Machine-learning estimates for possibly hypothetical materials (not calculations)

Formula	Space group	Functional	Reflectivity (633 nm) [%]
B4 Be8 Mo1	#148	ML-DFT (r2SCAN)	54